Machine-learning estimates, not calculations

formula; method; remark; interfacial work of separation [J m⁻²]
cubic PrB6(111)/orthorhombic LaBO3(011); ML-r2SCAN+rVV10; this method failed a lab check: work of separation; 0.9